| compound | symmetry | system | method | electron effective mass m* [mₑ] |
|---|---|---|---|---|
| tetragonal Np5CuS8 | I-4 | - | ML-r2SCAN | 4.9 |
| Zn2NbF7 | C2/c | - | ML-r2SCAN+U | 12.1 |
| orthorhombic Zn2SO3F2 | I212121 | - | ML-r2SCAN | 0.97 |
| monoclinic W3Zn6I10Br15 | C2 | - | ML-r2SCAN | 7.2 |
| orthorhombic Au2BaSiSe4 | C2221 | carriers: electrons | ML-HSE06 with spin-orbit coupling where it matters, over all directions | 0.33 |
| trigonal Cd2Mg3O5 | P3m1 | - | ML-r2SCAN | 0.31 |
| Ba3CrTa2O9 | C2/m | - | ML-r2SCAN+U | 1.06 |
| tetragonal FePbI4 | I-4 | - | ML-r2SCAN+U+rVV10 | 6.0 |
| monoclinic In2Ag2TeS3 | C2 | - | ML-r2SCAN+rVV10 | 0.123 |
| monoclinic Na3H2I3 | C2/m | - | ML-r2SCAN+rVV10 | 0.47 |
| monoclinic Ag3SbSe2S2 | C2 | - | ML-r2SCAN+rVV10 | 0.151 |
| tetragonal PdZr2Fe2Ca3O12 | I41/acd | - | ML-r2SCAN+U | 5.2 |
| monoclinic Mo11Hf6PtO48 | Cm | - | ML-r2SCAN+rVV10 | 8.3 |
| monoclinic Zn4Ca4Te4SeS3 | C2 | - | ML-r2SCAN, without spin-orbit coupling, over all directions | 0.33 |
| triclinic Y2Cs6BH3O9 | P-1 | - | ML-r2SCAN | 0.53 |
| monoclinic TlAl6Li2AsS13 | P21 | - | ML-r2SCAN | 2.10 |
| rhombohedral Hf11H32C18S3O4 | R-3 | - | ML-r2SCAN+rVV10 | 3.4 |
| SnGe3Se4 | Pm | - | ML-r2SCAN+rVV10 | 0.32 |
| cubic PuMnBa2O6 | Fm-3m | - | ML-r2SCAN+U | 3.0 |
| NaGaO2(CO3) | P63/mmc | - | ML-r2SCAN | 0.80 |
| monoclinic Al3Mg3H5O4F2 | P21/m | - | ML-r2SCAN | 0.77 |
| monoclinic C10H8VO6 | C2/c | - | ML-r2SCAN+rVV10 | 10.6 |
| monoclinic CdLi3AsSe | C2/c | - | ML-r2SCAN+rVV10 | 0.206 |
| triclinic Au2CrAlCs4S8 | P-1 | - | ML-r2SCAN+rVV10 | 8.0 |